Machine-learning estimates for known or invented materials (not calculations):

InAs0.75P0.25/InAs on GaSb(110) by ML-HSE06+SOC (remark: this method failed a lab check) → hole barrier from the first layer into the second -0.1 eV
LaTa₃O₉ [C2/m, monoclinic], interstitial lanthanum diffusion, ion charge: 2, path: the easiest by ML-HSE06 on a learned potential's paths → migration barrier 3.6 eV
CoNiPd₆ [P4/mmm, tetragonal] by ML-r²SCAN → formation energy 0.0 eV per atom
Hf [P6₃/mmc, hexagonal], dilute limit of Ba doping by ML-r²SCAN → heat of solution from its element 3.1 eV